Approximate values from a learned model.

Pb$_3$Ru$_3$O$_{10}$ (Pnnm) by ML-hybrid DFT (HSE06) -> predicted E$_{gap}$ 0.34 eV